Surrogate-model predictions

1. SrN6 (011) [Fddd] on top of RbTmS2 (10-14) [R-3m]: surrogate r²SCAN+rVV10 work of separation W_sep 0.38 J/m^2
2. nickel subsulfide (10-11) [R32] on top of boron nitride (0001) [P6_3/mmc]: surrogate r²SCAN+rVV10 (remark: this method failed a lab check: work of separation) work of separation W_sep 0.37 J/m^2
3. neodymium antimonide (100) [Fm-3m] on top of Ru2B3 (10-12) [P6_3/mmc]: surrogate r²SCAN+rVV10 work of separation W_sep 2.43 J/m^2
4. hafnium triselenide (001) [P2_1/m] on top of barium oxide (100) [Fm-3m]: surrogate r²SCAN+rVV10 work of separation W_sep 0.43 J/m^2
5. Co2MnSi (110) [Fm-3m] on top of yttrium scandate (001) [Pnma]: surrogate r²SCAN+rVV10 (remark: this method failed a lab check: work of separation) work of separation W_sep 1.74 J/m^2
6. neodymium oxytelluride (103) [I4/mmm] on top of strontium pyrotantalate (010) [Cmcm]: surrogate r²SCAN+rVV10 work of separation W_sep 0.88 J/m^2
7. PtIn2 (111) [Fm-3m] on top of antimony selenide (100) [Pnma]: surrogate r²SCAN+rVV10 (remark: this method failed a lab check: work of separation) work of separation W_sep 0.5 J/m^2
8. Pnma NiGe(011) on Pnma GdScO3(110): surrogate r²SCAN+rVV10 (remark: this method failed a lab check: work of separation) work of separation W_sep 1.13 J/m^2
9. sodium chloride (100) [Fm-3m] on top of zirconia (001) [P4_2/nmc]: surrogate r²SCAN+rVV10 work of separation W_sep 0.31 J/m^2
10. BaAgP (10-10) [P6_3/mmc] on top of potassium bromide (100) [Fm-3m]: surrogate r²SCAN+rVV10 work of separation W_sep 0.43 J/m^2
11. tantalum disulfide (0001) [P6_3/mmc] on top of dicobalt boride (101) [I4/mcm]: surrogate r²SCAN+rVV10 work of separation W_sep 1.56 J/m^2
12. Sr-terminated strontium hafnate (010) covered by CuAu (101): surrogate r²SCAN+rVV10 (remark: this method failed a lab check: a work of adhesion's change between two substrates) work of separation W_sep 0.95 J/m^2